compound & space group & case & theory & remark & result \\
\hline
LiYF$_4$(112) (scheelite type)/In(101) interface & - & - & ML-r²SCAN+rVV10 with HSE06 band edges & - & Φ$_{Bn}$ 3.6 eV \\
monoclinic CaAs$_2$PbS$_5$ & C2, #5 & - & ML-r²SCAN+rVV10 & - & effective mass of a hole (m*$_h$) 1.0 mₑ \\
monoclinic Y$_{19}$VAu$_3$Se$_{17}$ & P2$_1$/m, #11 & - & ML-r2SCAN meta-GGA & - & G-modulus 41 GPa \\
W–B metallic glass (87 at.% W and 13 at.% B) & - & - & ML-r2SCAN meta-GGA & a learned potential made the glass & E$_{form}$ 0.3 eV per atom \\
monoclinic Sr$_2$Zr$_3$O$_8$ & C2/m, #12 & Cl dopant on an O site & ML-r²SCAN with HSE06 band edges & further charges may be stable & (0/+1) thermodynamic transition level above the valence band edge 4.8 eV \\
orthorhombic V$_4$As$_3$ & Cmcm, #63 & neutral vacant As site, As-rich conditions & ML-r2SCAN meta-GGA & - & E$_{form}$ 3.2 eV \\
Pt$_2$Si(100) (ThH2 type)/Ti(0001) interface & - & - & ML-r²SCAN+rVV10 & this method failed a lab check & separation work 4.7 J/m2 \\
amorphous Al92Te8 oxide & - & - & ML-r²SCAN with HSE06's shift & a learned potential made the glass; this method failed a lab check & predicted Tauc gap energy E$_T$ 4.8 eV \\
HfMo2S8 & P213 & interstitial S & ML-r²SCAN with HSE06 band edges & further charges may be stable & (0/+1) thermodynamic transition level above the valence band edge 0.7 eV \\
film of MoRh$_3$ on AlN(000$\bar{1}$) & - & - & ML-r2SCAN meta-GGA & - & areal energy density of the interface 2.3 J/m2 \\
film of PdCoO$_2$ on 6H-SiC(0001) & - & - & ML-r2SCAN meta-GGA & - & areal energy density of the interface -3.8 J/m2 \\
BO & Pm-3m & neutral O vacancy, O-rich & ML-r2SCAN meta-GGA & - & E$_{form}$ 5.8 eV \\
BaIBr & Pnma & (001) surface & ML-r²SCAN+rVV10 & - & γ$_{surf}$ 0.4 J/m2 \\
monoclinic SrTa$_6$O$_{16}$ & Cm, #8 & (1 0 0) face & ML-r2SCAN meta-GGA & - & VBM depth below vacuum 6.9 eV \\
CuGaOS & P21/c & - & ML-r2SCAN meta-GGA & - & electronic part of the relative permittivity at the r²SCAN level 6.0 \\
cubic SiC & Pa$\bar{3}$, #205 & Cd dopant on a C site, optimal growth conditions for forming the defect & ML-r²SCAN with HSE06 band edges & further charges may be stable & defect formation energy with E$_F$ halfway between the VBM and CBM 6.8 eV \\
monoclinic Zr$_8$Ru$_2$Ni & C2/m, #12 & - & ML-r2SCAN meta-GGA & - & plasma energy ħω_p 2.6 eV \\
hexagonal Ca$_2$Mo$_3$O$_8$ & P6$_3$mc, #186 & native O interstitial & ML-HSE06 hybrid DFT & further charges may be stable & (−1/0) thermodynamic transition level above the valence band edge 1.7 eV \\
In$_{0.0625}$Ga$_{0.9375}$As/CdS heterojunction grown on In$_{0.4375}$Al$_{0.5625}$As(110) & - & - & ML-HSE06 + spin-orbit coupling & this method failed a lab check & ΔE$_c$ (CdS relative to In$_{0.0625}$Ga$_{0.9375}$As) 0.0 eV \\
a-SiTaO$_x$ (Si:Ta = 70:30) & - & - & ML-r²SCAN+rVV10 & a learned potential made the glass & Young's modulus 68 GPa \\
film of YGa$_6$ on ZnS(110) & - & - & ML-r2SCAN meta-GGA & - & areal energy density of the interface -0.2 J/m2 \\
Ni2Rh9Pt & P4/mmm & - & ML-DFT (PBEsol) & - & heat of formation 0.0 eV per atom \\
Ba2NiSbN & P4/mmm & - & ML-r²SCAN+rVV10 & - & plasma energy ħω_p 3.9 eV \\
orthorhombic MnRuGa$_6$ & Pmn2$_1$, #31 & - & ML-HSE06 hybrid DFT & - & predicted band gap E$_g$ 0.0 eV \\